Properties predicted by machine learning for possibly hypothetical materials (not first-principles results)

We ran ML-r2SCAN on Sc5 Te4 Zn1 (I4/m) and found that its imaginary dielectric function ε2 (interband only) at 5 eV is 8.41.